Formula & Functional & Remark & Young's modulus [GPa] \\
\hline
amorphous Bi58La42 oxide & ML-r²SCAN+rVV10 & a learned potential made the glass & 48.6 \\
amorphous Sn36Zn27In19Ga18 oxide & ML-r²SCAN+rVV10 & a learned potential made the glass & 115 \\
a-Co0.76Si0.13Ta0.11 & ML-r²SCAN & a learned potential made the glass; the modulus is about 15% above a fully relaxed glass's & 173 \\
non-crystalline Zn0.58Hf0.42O1.42 & ML-r²SCAN+rVV10 & a learned potential made the glass & 113 \\
a-Al0.63Sb0.37 & ML-r²SCAN+rVV10 & a learned potential made the glass & 61 \\
non-crystalline N0.3Zr0.3B0.26H0.14 (ρ = 2.541 g/cm³) & ML-r²SCAN+rVV10 & a learned potential made the glass & 230 \\
a-Ni0.81Si0.19 & ML-r²SCAN & a learned potential made the glass; the modulus is about 15% above a fully relaxed glass's & 127 \\
amorphous Al64Si19Cu10H7 at 3.399 g/cm³ & ML-r²SCAN+rVV10 & a learned potential made the glass & 203 \\
non-crystalline Te0.37Ge0.25Si0.25Sb0.13 & ML-r²SCAN+rVV10 & a learned potential made the glass & 35.1 \\
amorphous Ti51Si24Zr9Mo16 & ML-r²SCAN & a learned potential made the glass; the modulus is about 15% above a fully relaxed glass's & 138 \\
non-crystalline Ti0.48Te0.26Ta0.22Nb0.04O2.13 & ML-r²SCAN+rVV10 & a learned potential made the glass & 83 \\
non-crystalline As0.51Ti0.42In0.07 & ML-r²SCAN+rVV10 & a learned potential made the glass & 83 \\
non-crystalline Ge0.72Ti0.21La0.07O1.96 & ML-r²SCAN+rVV10 & a learned potential made the glass & 57 \\
amorphous Ge42Si36Al15B7 oxide & ML-r²SCAN+rVV10 & a learned potential made the glass & 56 \\
non-crystalline silicon zirconium aluminum oxynitride (Si0.63Zr0.28Al0.09O0.403N1.035) & ML-r²SCAN+rVV10 & a learned potential made the glass & 176 \\
non-crystalline indium hafnium oxynitride (In0.91Hf0.09O1.067N0.319) & ML-r²SCAN+rVV10 & a learned potential made the glass & 112 \\